Machine-learning estimates, not calculations

{"formula": "cubic TaC(100) on tetragonal Ti5Se4(110)", "xc": "estimated r2SCAN+rVV10", "work of separation per unit area [J/m2]": 1.16}